A machine-learned model estimated all of the following values to approximate the stated functional; they are not calculations or measurements. Some random noise has been added.

For the binding energy of one Sb atom in place of a host O atom in the first coordination shell of a single C interstitial in hexagonal La2O3 (remark: all defects neutral), surrogate HSE06 yields about 1.6 eV.
We consider a single As atom replacing In and an interstitial Cr atom on neighbouring sites in bixbyite In2O3, for which the surrogate HSE06 defect binding energy (pair and separate parts all uncharged, positive means bound) is 1.54 eV.
The value we adopt for the surrogate HSE06 neutral-pair binding energy of Bi occupying one O site immediately neighbouring an extra Au atom between lattice sites in hafnon, HfSiO4 is about 1.9 eV.
What does surrogate HSE06 give for the pairwise binding energy of a single Pt interstitial and a single Zn interstitial on neighbouring sites in diamond (remark: all defects neutral)? 3.96 eV.
Within surrogate HSE06, the neutral complex binding energy for the As_Te substitutional defect in the first coordination shell of the P_Te substitutional defect in CdTe comes to 0.01 eV.
The predicted neutral-state binding energy for C substituting for Zn and one In atom in place of a host Zn atom in adjacent positions in the ZnSe (F-43m) lattice, using surrogate HSE06, is 0.8 eV.
In the surrogate HSE06 description of a single Ba atom replacing La paired with a single Mn atom replacing La at nearest-neighbour distance in La2O3, the pair binding energy (energy of the isolated neutral defects minus that of the neutral pair) is 1.2 eV.
